Surrogate-model predictions for possibly hypothetical materials (not simulated directly):

| Compound | Space group | Method | Interband part of Im ε(ω) at a photon energy of 2 eV |
|---|---|---|---|
| YNiAg | Cmcm | ML-r2SCAN | 17.2 |
| Ca3Mg2Cu3 | Pmmn | ML-r2SCAN | 7.4 |
| Sr9Sn4Ir2Pt21 | P-1 | ML-r2SCAN | 19.5 |
| La9Si8AgPd7Pt7 | P4/nmm | ML-r2SCAN | 13.9 |
| NiTe2S2 | Cm | ML-r²SCAN+rVV10 | 17.3 |
| Al2CuMg16 | R3m | ML-r2SCAN | 15.2 |
| Pt4Cu7Au | P-3m1 | ML-r2SCAN | 14.8 |
| GaFe5Co24Ni6Ir | P-1 | ML-r2SCAN | 22.5 |
| Y8CO4N3 | R-3m | ML-r2SCAN | 0.464 |
| Pr2RuIrGa2 | P-42m | ML-r2SCAN | 19.7 |
| YPt4Bi12 | Im-3 | ML-r²SCAN+rVV10 | 25.8 |
| Sc4Ir5Ga | P4/mmm | ML-r2SCAN | 14.8 |
| TiAl6Cr2Ir5Pd4 | P2/c | ML-r2SCAN | 21.7 |
| Ca2Rh4PdSb3 | P-4m2 | ML-r2SCAN | 15.0 |
| Cr2MgAu3Al4 | P-4m2 | ML-r2SCAN | 17.9 |
| BaCa2Al4Zn2Si | P6_3/mmc | ML-r2SCAN | 23.8 |
| Ca4Ge2N | I4/mmm | ML-r²SCAN+rVV10 | 3.77 |
| CaRhAs | P4/nmm | ML-r2SCAN | 11.9 |
| Sr2Zn2Au3 | Cmcm | ML-r2SCAN | 12.9 |
| Ca2Au4ZnTa3 | P-4m2 | ML-r2SCAN | 18.3 |
| NiCuP4 | P2/m | ML-r2SCAN | 21.4 |
| NiRh4Na5 | P4/mmm | ML-r2SCAN | 10.0 |
| Be4In10Ga | I4/m | ML-r2SCAN | 22.8 |
| YMg2Pd4Zn | R-3m | ML-r2SCAN | 9.7 |